Machine-learning estimates, not calculations

estimated HSE predicts that the Au–Au complex (Au_Si–Au_Si) in silicon-I (remark: shallow levels aren't counted) has an ε(0/+1) − Ev of 0.07 eV.
surrogate HSE predicts that Ba on Ge's site next to interstitial Li in zinc-blende SiGe (F-43m) (an ordered alloy) (remark: shallow levels aren't counted) has an ε(-1/0) − Ev of 0.61 eV.
estimated HSE gives Sn on Ge's site next to interstitial C in diamond-cubic Ge (Fd-3m) an association energy (positive if bound) for Sn_Ge⁰ + Cᵢ⁰ -> (Sn_Ge-Cᵢ)⁰ of 0.22 eV.
ML-predicted HSE predicts that the Ti–H complex (Ti_Hf–Hᵢ) in monoclinic hafnium oxide (P2₁/c) has an association energy (positive if bound) for Ti_Hf⁻² + Hᵢ⁻¹ -> (Ti_Hf-Hᵢ)⁻³ of -0.36 eV.